Learned estimates of DFT results for real and hypothetical materials:

Ba2Cu4LuO8 (No. 65) by ML-DFT (r2SCAN) => modulus of elasticity in shear 54 GPa
Hf9O20Sn (No. 12) by ML-DFT (r2SCAN) => modulus of elasticity in shear 97 GPa